Estimates, from a fitted model

# ML-estimated lattice constant c [Å]; ML-estimated bulk modulus B [gigapascals]; ML-estimated Debye characteristic temperature [K]; ML-estimated shear modulus [GPa]
TbCuGe [P6_3mc, hexagonal] is 7.0, 90, 330, 53
Ba2Ca2Ni(WO)2 [I4/mmm, tetragonal] is 11.9, 53, 200, 26.4
wadeite-type Rb2HfSi3O9 is 9.5, 75, 450, 46.3
K2I [P6_3/mmc, hexagonal] is 14.5, 9, 120, 3.54
CeAg4P3 [P4/nmm, tetragonal] is 7.9, 80, 240, 31.8
YTi0.99Al0.01Si [P4/nmm, tetragonal] is 7.5, 90, 390, 53
Cs1.1Rb0.9SnCu3F12 [R-3m, rhombohedral] is 15.9, 32, 260, 18.6
Fe2PtAu [P4/mmm] is 4.25, 180, 260, 61
Ba3GdInSe6 [R-3c, rhombohedral] is 13.3, 43, 190, 21.5
La2Pt7 [P6_3/mmc, hexagonal] is 9.4, 170, 230, 62
SmGa2Pd5 [I4/mmm, tetragonal] is 13.8, 130, 280, 50
Ba3Ti2O5F4 [I4/mmm, tetragonal] is 17.6, 80, 350, 42.0
OsCl4 [I4_1/amd, tetragonal] is 10.2, 15, 150, 8.3
ErAlB2Rh2 [I4/mmm, tetragonal] is 6.7, 180, 410, 91
Ni2Ga2S5 [R3m, rhombohedral] is 23.2, 56, 290, 27.9
Ta9Rh2O6 [P-62m] is 5.2, 260, 290, 95
GdCo6Ge6 [P6/mmm, hexagonal] is 7.5, 160, 440, 95
Pt7W6Cl2O18 [R-3, rhombohedral] is 8.3, 90, 240, 32.0
Ni0.96Ru1.8P0.95Rh0.24As0.05 [I-4] is 4.89, 250, 380, 93
KInS2O6 [P6_3mc, hexagonal] is 11.4, 28, 280, 15.4
B0.92C0.08N [P6_3mc, hexagonal] is 6.1, 180, 1100, 124
K0.95Na0.05HF2 [I4/mcm] is 8.1, 24, 320, 12.7
Mg0.8Al0.097Fe0.003Co0.1B2 [P6/mmm, hexagonal] is 5.0, 150, 940, 118
Tl3LuTi2O8 [P-3m1] is 8.7, 58, 240, 26.7